| Compound | Space group | Functional | Remark | Result |
|---|---|---|---|---|
| amorphous Zn95Y5 oxynitride with 10% N | - | ML-r2SCAN meta-GGA | a learned potential made the glass | dielectric constant κ (static) 13.0 |
| O$_7$SbSc$_3$(011) surface | Cmcm | ML-r2SCAN meta-GGA | - | γ$_{surf}$ 1.07 J m-2 |
| Ru (0001)/monolayer GaSe | - | ML-r2SCAN+rVV10 with HSE06 band edges | this method failed a lab check | n-type Schottky barrier 0.90 eV |
| Ba$_2$F$_8$ORu$_2$S | Pbcm | ML-HSE06 hybrid DFT | - | optical permittivity ε$_{opt}$ 3.97 |